Estimates, from a fitted model

For each compound: ML-estimated band gap [electron-volts]; ML-estimated linear thermal expansion coefficient [10⁻⁶/K]
GaSb<sub>0.94</sub>Bi<sub>0.06</sub>, 0.54, 6.4
FeY<sub>3</sub>O<sub>6</sub>, 2.9, 9
CaSF, 2.9, 18
NaCrMo<sub>2</sub>O<sub>8</sub>, 2.4, 15
Hg<sub>0.934</sub>Na<sub>1.92</sub>K<sub>0.08</sub>NiO<sub>4.11</sub>, 1.4, 17
Hf<sub>0.1</sub>Zr<sub>1.9</sub>S<sub>3.02</sub>Se<sub>0.98</sub>, 1.5, 13
LuH2NO5, 4.6, 20
In<sub>0.9</sub>Ga<sub>0.1</sub>P, 1.5, 5.1
ZnNaN, 1.4, 20
ZnCsBO<sub>3</sub>, 4.6, 16
NiSr<sub>2</sub>Ge<sub>2</sub>O<sub>7</sub>, 4.0, 11
Sn<sub>0.98</sub>In<sub>0.02</sub>Se<sub>2</sub>, 1.1, 12
Ag<sub>3</sub>SeBr, 0.8, 22
Ag<sub>3</sub>SmO<sub>3</sub>, 2.2, 12
Hg<sub>4</sub>As<sub>2</sub>Br<sub>3</sub>, 1.6, 28
HgSrSiS<sub>4</sub>, 3.2, 13